Estimates, from a fitted model

Columns: ML-estimated index of refraction; ML-estimated formation enthalpy [eV per atom]; ML-estimated volume per atom [Å³]
GaKS2 = 2.03 -1.26 24.9
CaH2S2 = 1.85 -1.09 18.38
Te0.99Se0.01 = 5.01 -0.02 34.0
Sb2SeO6 = 1.97 -1.30 13.55
TbO(OAg) = 2.13 -2.49 16.72
Br4CoK2 = 1.67 -1.48 32.6
MgKNO3 = 1.55 -1.55 14.54
RbZnCoCuF7 = 1.51 -2.42 13.20